Within an ML model of a learned potential, amorphous Si0.07Sb0.15Se0.78 is found to have a density of 4.39 g/cm3. Within an ML model of a learned potential, amorphous Si0.82Mg0.09Ti0.09O1.91 is found to have a density of 2.27 g/cm3. amorphous silicon aluminum oxynitride (Al/(Si+Al) = 0.43, N/(N+O) = 0.2) was studied in an ML model of a learned potential, where its density equals 2.65 g/cm3. Within an ML model of a learned potential, amorphous Ga0.12Ge0.03Se0.85 is found to have a density of 4.22 g/cm3. Within an ML model of a learned potential, amorphous silicon aluminum yttrium oxynitride (Al/(Si+Al+Y) = 0.35, Y/(Si+Al+Y) = 0.14, N/(N+O) = 0.07) is found to have a density of 2.92 g/cm3. amorphous Si55Mg26Ta19 oxynitride with 30% N was studied in an ML model of a learned potential, where its density equals 3.99 g/cm3. Within an ML model of a learned potential, amorphous silicon aluminum yttrium oxynitride (Al/(Si+Al+Y) = 0.41, Y/(Si+Al+Y) = 0.11, N/(N+O) = 0.23) is found to have a density of 3.04 g/cm3. Within an ML model of a learned potential, amorphous Ga0.09Si0.06Sb0.24Se0.61 is found to have a density of 4.74 g/cm3. Within an ML model of a learned potential, amorphous Ge0.58Sc0.33Al0.09O1.79 is found to have a density of 3.65 g/cm3. amorphous Si0.16Sb0.08S0.76 was studied in an ML model of a learned potential, where its density equals 2.19 g/cm3. amorphous silicon magnesium oxynitride (Mg/(Si+Mg) = 0.34, N/(N+O) = 0.21) was studied in an ML model of a learned potential, where its density equals 2.64 g/cm3. Within an ML model of a learned potential, amorphous Sb47Al42La11 oxide is found to have a density of 4.33 g/cm3. Within an ML model of a learned potential, amorphous Ge0.19Sb0.13Se0.1S0.58 is found to have a density of 3.18 g/cm3. Within an ML model of a learned potential, amorphous Al0.6Si0.28Ti0.12O1.7 is found to have a density of 2.77 g/cm3. amorphous Si0.19Se0.3S0.51 was studied in an ML model of a learned potential, where its density equals 2.41 g/cm3. Within an ML model of a learned potential, amorphous Si0.83Y0.17O1.92 is found to have a density of 2.64 g/cm3. amorphous As0.18Sb0.14Te0.12Se0.56 was studied in an ML model of a learned potential, where its density equals 4.81 g/cm3. Within an ML model of a learned potential, amorphous As0.1Te0.12Se0.07S0.71 is found to have a density of 2.98 g/cm3. Within an ML model of a learned potential, amorphous Sb28S72 is found to have a density of 3.56 g/cm3. amorphous Sb35Ge7S2Se56 was studied in an ML model of a learned potential, where its density equals 4.98 g/cm3. amorphous Ge0.4Si0.09Se0.22S0.29 was studied in an ML model of a learned potential, where its density equals 3.66 g/cm3. amorphous As0.32Sb0.09S0.59 was studied in an ML model of a learned potential, where its density equals 3.22 g/cm3. Within an ML model of a learned potential, amorphous Si0.18As0.19Se0.63 is found to have a density of 3.54 g/cm3. Within an ML model of a learned potential, amorphous Si–Te–Se (20 at.% Si, 20 at.% Te and 60 at.% Se) is found to have a density of 3.87 g/cm3. amorphous silicon scandium oxynitride (Sc/(Si+Sc) = 0.28, N/(N+O) = 0.27) was studied in an ML model of a learned potential, where its density equals 2.84 g/cm3. Within an ML model of a learned potential, amorphous magnesium aluminum oxynitride (Al/(Mg+Al) = 0.45, N/(N+O) = 0.22) is found to have a density of 2.89 g/cm3. amorphous Ge0.15Sb0.05Te0.42Se0.38 was studied in an ML model of a learned potential, where its density equals 4.90 g/cm3. Within an ML model of a learned potential, amorphous Ta0.51Si0.41Mg0.08O2.175 is found to have a density of 4.82 g/cm3. amorphous As0.27Se0.12S0.61 was studied in an ML model of a learned potential, where its density equals 2.93 g/cm3. amorphous Sb20Ga6As15Se59 was studied in an ML model of a learned potential, where its density equals 4.82 g/cm3. Within an ML model of a learned potential, amorphous Al0.53Y0.25Si0.22O1.61 is found to have a density of 3.41 g/cm3. Within an ML model of a learned potential, amorphous Sr56Si34Al10 oxide is found to have a density of 3.75 g/cm3.